Machine-learning estimates, not calculations

We ran surrogate r2SCAN+rVV10 on Fm-3m Cu(111) on Immm Na2PtO2(010) (remark: this method failed a lab check: work of separation) and found that its work of separation is 1.36 J/m². We ran surrogate r2SCAN+rVV10 on Pnnm PtGe2(010) on I41/amd Mo2N(100) and found that its work of separation is 2.51 J/m². We ran surrogate r2SCAN+rVV10 on VH2(111)/hexagonal BN(0001) (remark: this method failed a lab check: work of separation) and found that its work of separation is 0.36 J/m². We ran surrogate r2SCAN+rVV10 on Cr5B3(101)/TiRu(110) and found that its work of separation is 5.07 J/m². When Hf2Te(100)/MgB2(10-11) is calculated with surrogate r2SCAN+rVV10, the work of separation is 2.04 J/m². We ran surrogate r2SCAN+rVV10 on Li2S(111)/InF3(0001) and found that its work of separation is 0.88 J/m². We ran surrogate r2SCAN+rVV10 on Sc(0001) bonded to rutile-type GeO2(100) (remark: this method failed a lab check: a work of adhesion's change between two substrates) and found that its work of separation is 6.32 J/m². When VTc(111)/NbIr(100) is calculated with surrogate r2SCAN+rVV10, the work of separation is 5.67 J/m². When Ti4O5(100)/FeAl3Si2(001) is calculated with surrogate r2SCAN+rVV10, the work of separation is 2.32 J/m². We ran surrogate r2SCAN+rVV10 on HfB2(11-20)/Ta2C(10-10) and found that its work of separation is 5.13 J/m². We ran surrogate r2SCAN+rVV10 on Be(0001) bonded to YSi(010) (remark: this method has passed no lab check, and failed one on pairs that react) and found that its work of separation is 2.22 J/m². We ran surrogate r2SCAN+rVV10 on Mo(110)/HfSi(210) and found that its work of separation is 3.99 J/m².